Compound, Symmetry, Case, Method, Remark, Result
amorphous Hf58Al21Zr12Si9 oxide, -, -, ML-r2SCAN+rVV10, a learned potential made the glass, energy of formation from the elements -3.56 eV/atom
"Ge0.25Si0.75/Ge0.28125Si0.71875 heterojunction, (001) orientation, at the in-plane lattice constant of GaAs", -, -, ML-HSE06 with spin–orbit coupling, this method failed a lab check, CBO (second layer − the first layer) 0.03 eV
amorphous Al38Ni37Na25 oxide, -, -, ML-DFT (r2SCAN), a learned potential made the glass, static relative permittivity εr 8.8
"amorphous Ge–As–Te (25 at.% Ge, 35 at.% As and 40 at.% Te)", -, -, ML-r2SCAN+rVV10, a learned potential made the glass, material density 5.19 g cm⁻³
Cd3Pd/a-Al2O3, -, -, ML-DFT (r2SCAN), a learned potential made the glass; this method failed a lab check, effective metal work function 3.94 eV
"amorphous Ge-Ta-La-O-N (cation ratio Ge:Ta:La = 63:24:13, N/(N+O) = 0.29)", -, -, ML-DFT (r2SCAN), a learned potential made the glass, predicted bandgap energy with band tails included 2.77 eV
amorphous SiLaOx (Si:La = 83:17), -, -, ML-r2SCAN+rVV10, a learned potential made the glass, energy of formation from the elements -3.11 eV/atom
Li4CrRhI6Cl6, "P-6m2, No. 187", -, ML-hybrid DFT (HSE06), -, predicted electronic band gap 0.06 eV
Ag2ZnGeTe4, "Pc, No. 7", -, ML-r2SCAN+rVV10, without LO-TO splitting, top zone-centre optical mode 220 cm^-1
Th2HfTaSb2, R3m, (0001) surface, ML-r2SCAN+rVV10, -, work function φ 3.28 eV
1L-GaSe on a TiS2 electrode, -, -, ML-r2SCAN+rVV10, -, unrelaxed interfacial cleavage energy 0.25 J m-2
Ta2CuZn, "P4mm, No. 99", (100) surface plane, ML-DFT (r2SCAN), -, surface energy per unit area 2.36 J m-2
Pm-3m PrCd(110) on C2/c Nb2O5(001), -, -, ML-r2SCAN+rVV10 with HSE06 band edges, this method failed a lab check; 4f levels left out, Schottky barrier Φn 0.26 eV
"crystalline W3TaC4/a-HfO2, interfacial oxygen 2 nm⁻²", -, -, ML-DFT (r2SCAN), a learned potential made the glass; this method failed a lab check, effective metal work function 4.82 eV
Ag2BeSnS4, I-42m, (001) surface, ML-DFT (r2SCAN), -, ionisation energy 4.97 eV
WC3, "P63/mmc, No. 194", -, ML-DFT (r2SCAN), -, ΔEf 0.23 eV/atom